Predictions of a model fitted to DFT for known or invented materials (not simulated directly)

When SrRuIn5 in P4/mmm is calculated with ML-r2SCAN, the absorption of a small sphere in water (400 to 700 nm) is 15.7 μm²/μm³.
When PdFeCuAl in F-43m is calculated with ML-r2SCAN, the absorption of a small sphere in water (400 to 700 nm) is 20.6 μm²/μm³.
We ran ML-r2SCAN on Sb4PSe7 in P-3m1 and found that its absorption of a small sphere in water (400 to 700 nm) is 7.63 μm²/μm³.
When Sr2LaPt4Ge3 in P-4m2 is calculated with ML-r2SCAN, the absorption of a small sphere in water (400 to 700 nm) is 19.9 μm²/μm³.